Surrogate-model predictions

According to estimated r2SCAN+rVV10, Pm-3m KZnF3(110) on a Fm-3m HoN(100) substrate has an ideal work of separation of 1.05 J m⁻².

According to estimated r2SCAN+rVV10, P63/mmc Mg(0001) on a P6/mmm YCo5(11-21) substrate has an ideal work of separation of 2.67 J m⁻².

According to estimated r2SCAN+rVV10, Im-3m Cr(110) on R-3m Y2C(10-14) has an ideal work of separation of 2.44 J m⁻².

At the estimated r2SCAN+rVV10 level, Au(001) on MoO2(−101) (tugarinovite structure) (remark: this method has passed no lab check, and failed one on pairs that react) shows an ideal work of separation of 0.63 J m⁻².

At the estimated r2SCAN+rVV10 level, Pm-3m Ti3InN(111) on a Pbam Ru5Si3(010) substrate shows an ideal work of separation of 4.6 J m⁻².

At the estimated r2SCAN+rVV10 level, C2/m NbAs2(001) on a Fd-3m Si(110) substrate (remark: this method failed a lab check: work of separation) shows an ideal work of separation of 2.78 J m⁻².

At the estimated r2SCAN+rVV10 level, a Cr(110)/NaCl(110) stack (remark: this method failed a lab check: a work of adhesion's change between two substrates) shows an ideal work of separation of 0.73 J m⁻².

At the estimated r2SCAN+rVV10 level, Fm-3m Fe3Al(110) on Cc BiScO3(010) (remark: this method failed a lab check: work of separation) shows an ideal work of separation of 2.41 J m⁻².

At the estimated r2SCAN+rVV10 level, Pm-3m ScRh3(111) on a P63/mmc Hf(10-11) substrate shows an ideal work of separation of 4.84 J m⁻².

At the estimated r2SCAN+rVV10 level, Fm-3m LuN(100) on an I4/mmm Sr4As2O(001) substrate shows an ideal work of separation of 0.61 J m⁻².

At the estimated r2SCAN+rVV10 level, R-3m Sr3P2O8(0001) on R-3 La4Ti3O12(0001) shows an ideal work of separation of 1.66 J m⁻².

According to estimated r2SCAN+rVV10, Ce(001) on NiSi2(110) (fluorite structure) (remark: this method has passed no lab check, and failed one on pairs that react) has an ideal work of separation of 3.32 J m⁻².

According to estimated r2SCAN+rVV10, P63/mmc Sr(10-10) on a P63/mmc Dy(10-10) substrate has an ideal work of separation of 1.17 J m⁻².

According to estimated r2SCAN+rVV10, P63/mcm Hf5Si3(10-10) on P-43m Cu3TaS4(110) (remark: this method failed a lab check: work of separation) has an ideal work of separation of 2.49 J m⁻².

At the estimated r2SCAN+rVV10 level, P21/m ZrSe3(001) on a P63/mmc CuScO2(11-20) substrate shows an ideal work of separation of 0.48 J m⁻².

At the estimated r2SCAN+rVV10 level, P-6m2 TaN(10-11) on a P6/mmm SrAg5(0001) substrate shows an ideal work of separation of 2.68 J m⁻².

According to estimated r2SCAN+rVV10, Pm-3m Ni3Si(110) on Fd-3m MgCu2(111) has an ideal work of separation of 3.72 J m⁻².

At the estimated r2SCAN+rVV10 level, Pm-3m RuAl(110) on a P-3m1 Ti2O(01-11) substrate shows an ideal work of separation of 3.86 J m⁻².

According to estimated r2SCAN+rVV10, P4/nmm PrOCl(001) on Immm Li2PdO2(001) has an ideal work of separation of 0.28 J m⁻².

At the estimated r2SCAN+rVV10 level, Fm-3m InTe(100) on a Fm-3m PbF2(110) substrate (remark: this method failed a lab check: work of separation) shows an ideal work of separation of 0.33 J m⁻².

At the estimated r2SCAN+rVV10 level, P63/mmc PdTe(10-10) on a Fm-3m NbC(100) substrate shows an ideal work of separation of 0.87 J m⁻².

According to estimated r2SCAN+rVV10, an AgMg(110)/B-ended MgB2(0001) stack (remark: this method has passed no lab check, and failed one on pairs that react) has an ideal work of separation of 3.33 J m⁻².

At the estimated r2SCAN+rVV10 level, Fd-3m LiZn(111) on a Fm-3m Li2O(111) substrate (remark: this method failed a lab check: work of separation) shows an ideal work of separation of 0.59 J m⁻².

At the estimated r2SCAN+rVV10 level, I41md NbP(001) on a C2/m TaAs2(10-1) substrate shows an ideal work of separation of 3.08 J m⁻².